Neither calculated nor measured, every value below is a machine-learned model's estimate of what the named method would find. Some random noise has been added.

What does ML-predicted r2SCAN meta-GGA give for the interfacial segregation energy of the ZrSi/Ge(001) interface with a single Sn atom replacing Ge (remark: an idealized interface)? about -0.5 eV.
The entry for an interface between BeAu and Si(001) containing Te on a host lattice site (remark: an idealized interface) records the ML-predicted r2SCAN meta-GGA segregation energy per atom (most stable interface position minus a position inside the semiconductor) as about -2.06 eV.
Method: ML-predicted HSE06 hybrid DFT; property: incremental binding energy (separate cluster and interstitial minus the combined complex, all neutral); structure: the Fe_i defect trapped by a vacant site bordered by three P in substitutional positions in α-germanium; value: 4.2 eV.
Using ML-predicted HSE06 hybrid DFT, we find that the binding energy (energy released on pairing) for neutral defects for a defect pair of a substitutional chlorine dopant and an interstitial niobium atom in diamond-cubic germanium (No. 227) is 2.44 eV.
The binding energy (positive if they attract) (between neutral defects) that ML-predicted HSE06 hybrid DFT assigns to Re on Ge's site next to interstitial Ta in zinc-blende SiGe (F-43m, an ordered alloy) is about 2.5 eV.
Result for the vacancy-dopant cluster Sn4V in diamond-cubic germanium with Pt at an interstitial site attached, ML-predicted HSE06 hybrid DFT level, interstitial binding energy (relative to the existing neutral cluster and a distant neutral interstitial, positive if bound): 2.0 eV.
The ML-predicted r2SCAN meta-GGA functional places the bulk-to-interface segregation energy for an interstitial Cl atom at an interface site in the Hf₃Ge₂ (U3Si2 type)/Si(001) stack (remark: an idealized interface) at -3.8 eV.
In ML-predicted r2SCAN+rVV10, the work of separation associated with the Ir(001)/IrO₂(101) interface after the addition of a sheet density of 1.1e15 C atoms per cm² (remark: this method has passed no lab check, and failed one on pairs that react) is 3.18 J/m².
In the case of NbC(110) coated with W(110), with an amount of F equivalent to 0.58 ML at the boundary (remark: not checked against measurements), the relaxed interfacial work of separation from ML-predicted r2SCAN meta-GGA is about 0.8 J/m².
